Estimated by a model fitted to DFT

ML-predicted HSE06 run on gallium nitride (GaN), Ga_i–F_i finished: binding energy (positive if they attract) (between neutral defects) = 3.63 eV
estimated HSE06 run on monoclinic hafnium oxide, Sr_Hf–P_O finished: binding energy (positive if they attract) (Fermi level at mid-gap) = 0.49 eV
ML-HSE06 run on 4H-silicon carbide, V_Si–In_C finished: binding energy (positive if they attract) (between neutral defects) = 4.87 eV
ML-HSE06 run on corundum (alumina), O_i–Cu_i finished: binding energy (positive if they attract) (Cu_i(+2) + O_i(+1) → Cu_i–O_i(+3)) = -0.05 eV